Surrogate-model predictions

Formula & Functional & Remark & Work of separation [J/m²] \\
\hline
Pm-3m FeRh(100) on Pm-3n V3Ge(100) & surrogate r²SCAN+rVV10 & - & 4.36 \\
tetragonal W$_5$Si$_3$(100) on top of tetragonal CuBSe$_2$(110) & surrogate r²SCAN+rVV10 & this method failed a lab check: work of separation & 1.35 \\
monoclinic As$_2$Te$_3$(201) on top of tetragonal ZnF$_2$(100) & surrogate r²SCAN+rVV10 & - & 0.27 \\
P4/mmm Ba2Nb5O9(001) on Fm-3m MgO(100) & surrogate r²SCAN+rVV10 & this method failed a lab check: work of separation & 1.92 \\